| formula | space group | functional | shear modulus [GPa] |
|---|---|---|---|
| K<sub>2</sub>NiPtO<sub>4</sub> | P2/m | ML-DFT (r2SCAN) | 56 |
| RbHf<sub>6</sub>V<sub>3</sub>P<sub>12</sub> | P-3m1 | ML-DFT (r2SCAN) | 29 |
| Ag<sub>2</sub>MnV<sub>3</sub>Se<sub>2</sub>S<sub>6</sub> | R3m | ML-DFT (r2SCAN) | 22 |
| Ba2MgPoO6 | Fm-3m | ML-DFT (r2SCAN) | 78 |
| Ge<sub>8</sub>Li<sub>10</sub>Cl<sub>2</sub>MnN<sub>4</sub>O<sub>2</sub> | C2/c | ML-r2SCAN+rVV10 | 35 |
| rhombohedral vanadium(III) sulfate | - | ML-r2SCAN+U | 41 |
| Zn3In2Te6 | R3 | ML-r2SCAN+rVV10 | 19 |
| Sr<sub>6</sub>FO<sub>12</sub> | R-3 | ML-DFT (r2SCAN) | 30 |
| UCr6Si6W2 | P-4m2 | ML-DFT (r2SCAN) | 109 |
| Cu<sub>3</sub>TaTe<sub>2</sub>Se<sub>2</sub> | Cmm2 | ML-r2SCAN+rVV10 | 26 |
| Mg<sub>3</sub>Ta<sub>3</sub>Tc<sub>2</sub>N<sub>8</sub> | Pmmm | ML-DFT (r2SCAN) | 190 |
| ZnGa<sub>3</sub>As<sub>3</sub>Te | P312 | ML-DFT (r2SCAN) | 39 |
| Y<sub>7</sub>Mn<sub>2</sub>Al<sub>6</sub>V<sub>6</sub>Fe<sub>7</sub> | P3m1 | ML-DFT (r2SCAN) | 50 |
| Zn<sub>8</sub>Ga<sub>12</sub>O<sub>25</sub> | Cm | ML-r2SCAN+rVV10 | 70 |
| La7Y3Sb2Rh2 | P4/nmm | ML-DFT (r2SCAN) | 24 |
| ZnGaNO | R3m | ML-DFT (r2SCAN) | 76 |